1. Fd-3m Si(110) on P63/mmc BN(0001): ML-r2SCAN+rVV10 with HSE06 band edges valence band offset (Si relative to BN) 1.50 eV
2. orthorhombic GeS(001) with a rhombohedral In5Cl9(10-11) overlayer: ML-r2SCAN+rVV10 with HSE06 band edges valence band offset (In5Cl9 relative to GeS) -1.97 eV
3. cubic SrSe(100) with a monoclinic BiVO4(110) overlayer: ML-r2SCAN+rVV10 with HSE06 band edges valence band offset (BiVO4 relative to SrSe) -1.81 eV
4. chalcopyrite MgGeP2(110) with a half-Heusler LiZnP(110) overlayer: ML-r2SCAN+rVV10 with HSE06 band edges valence band offset (LiZnP relative to MgGeP2) 0.60 eV
5. cubic Rb2TeCl6(110) with a fluorite CaF2(110) overlayer: ML-r2SCAN+rVV10 with HSE06 band edges valence band offset (CaF2 relative to Rb2TeCl6) -2.72 eV
6. rhombohedral BaGeF6(11-20) with a cubic PbS(111) overlayer: ML-r2SCAN+rVV10 with HSE06 band edges valence band offset (PbS relative to BaGeF6) 6.44 eV
7. Fm-3m LiF(100) on F-43m ZnSe(110): ML-r2SCAN+rVV10 with HSE06 band edges valence band offset (LiF relative to ZnSe) -4.16 eV
8. cubic MgSe(100) with a cubic PtP2(110) overlayer: ML-r2SCAN+rVV10 with HSE06 band edges valence band offset (PtP2 relative to MgSe) 0.69 eV